Crystal	Space group	Method	Remark	Result
GeAg(SO4)2	C2/m	ML-DFT-r2SCAN	-	elastic constant (C44) 23.8 GPa
MgSr6S	P4/mmm	ML-DFT-r2SCAN	-	cohesive energy with spin-orbit coupling 2.42 eV/atom
Co2Mn3Fe(AsO4)6	P1	ML-r2SCAN+U	-	distance to the next conduction band of its spin 0.29 eV
melt-quenched amorphous Zn0.4In0.37Sn0.23Ox	-	ML-r2SCAN+rVV10	a learned potential made the glass	mean coordination of the cations 5.16